Surrogate-model predictions

Q: What does ML-r²SCAN+rVV10 give for monoclinic Ni₃Sn₄(100)/orthorhombic Cu₃Sn(021)?
A: The work of separation W_sep is 2.2 J m⁻².

Task: estimate the ML-r²SCAN+rVV10 result for B2 NdZn(110)/cubic LaRu₂(110).
Answer: work of separation W_sep 3.3 J m⁻²

Q: What does ML-r²SCAN+rVV10 give for cubic CdSe(110)/spinel ZnCr₂O₄(100)?
A: The work of separation W_sep is 1.1 J m⁻².

Task: estimate the ML-r²SCAN+rVV10 result for monoclinic Pt₃Si(110)/body-centered cubic Nb(110).
Answer: work of separation W_sep 4.8 J m⁻²

Task: estimate the ML-r²SCAN+rVV10 result for cubic BaMoO₃(111)/orthorhombic RuP₂(010) (remark: this method failed a lab check: work of separation).
Answer: work of separation W_sep 2.9 J m⁻²

Q: What does ML-r²SCAN+rVV10 give for cubic Y₃Al₅O₁₂(100)/cubic SnF₃(100)?
A: The work of separation W_sep is 1.1 J m⁻².

Q: What does ML-r²SCAN+rVV10 give for P63/mmc Pm(0001) on Im-3m Nb(110)?
A: The work of separation W_sep is 2.9 J m⁻².

Task: estimate the ML-r²SCAN+rVV10 result for GaN(101̄0) with an Au(111) overlayer (remark: this method failed its lab check).
Answer: work of separation W_sep 1.6 J m⁻²